Estimates from a network trained on simulations for known or invented materials (not simulated directly)

formula	symmetry	case	functional	remark	result
amorphous In15Ga7Hf74S4	-	-	ML-r²SCAN with HSE06's shift	a learned potential made the glass; this method failed a lab check	predicted Tauc bandgap E_g 2.56 eV
Sc₃Ga₃Rh₄Pb	C2/m, #12	-	ML-r²SCAN	-	ħω_p 3.26 eV
Sr₃CoTaO₇	Aea2, #41	at 300 K	ML-r²SCAN+U	-	isotopically pure κ_ph 3.4 W/m·K
Mg₃Zn₂Te₃S₂	P-3m1, #164	(0001) facet, from the bulk band edges	ML-HSE06	-	VBM depth below vacuum 5.21 eV
Rb₂Ba₂O₃	R-3m, #166	(20-25) facet	an ML model of the study of adsorption in HSE06 (starting from r²SCAN's structures)	-	ΔE_H* (HSE06) -0.30 eV
Sr0.5Pb0.5ZrO3/BaHf0.25Ti0.75O3 on PbSnO3(001)	-	-	an ML model of a dielectric-dependent hybrid + spin-orbit coupling	this method failed a lab check	ΔE_v (Sr₀.₅Pb₀.₅ZrO₃ relative to BaHf₀.₂₅Ti₀.₇₅O₃) 0.77 eV
C₂₄H₂₂CuV₄O₁₀W₂	P-1, #2	-	ML-r²SCAN+rVV10	-	formation energy -0.47 eV/atom
C₁₈H₃₆N₈O₈S₂	P-1, #2	-	ML-r²SCAN+rVV10	-	valence-band hole effective mass 11.4 m₀
La12MnGe7Au16	R-3m	-	ML-r²SCAN	-	shear modulus μ 28.7 GPa
MnV₅TeO₁₃	P2₁/c, #14	-	ML-r²SCAN	-	shear modulus μ 39.3 GPa
MnGeH12Se17O	P21/c	-	ML-r²SCAN+rVV10	-	effective mass of electrons 1.94 m₀
MoSi₂(110) [I4/mmm]/Na₃As(0001) [P6₃/mmc] interface	-	-	ML-r²SCAN+rVV10 with HSE06 band edges	this method failed a lab check	Φ_Bn -0.16 eV
Na2CuSiS4	Pmn21	-	ML-r²SCAN	-	B_0 36.8 GPa
Na₁₆Hg₃Te₈	P4/mmm, #123	neutral Na vacancy, Na-rich	ML-r²SCAN+rVV10	-	defect formation energy 1.24 eV
Zr₂Ni₃Ir₃	Pmmm, #47	-	ML-r²SCAN	-	B_0 233 GPa
SrSnSe₂	C2/m, #12	-	ML-r²SCAN	-	average lattice thermal conductivity κ_L at 300 K without isotope scattering (Boltzmann transport equation, r2SCAN) 1.52 W/m·K